Surrogate-model predictions

compound  symmetry  system  method  remark  -2/-3 level below the conduction band minimum [eV]
alpha-Al2O3  R-3c  Mg atom occupying an Al site beside an Ag_Al substitution  ML-predicted HSE06  shallow levels aren't counted  5.2